Compound; Method; Remark; Barrier height ΦBn [eV]
NbC(100)/BiOI monolayer; ML-r2SCAN+rVV10 with HSE06 band edges; this method failed a lab check; -0.6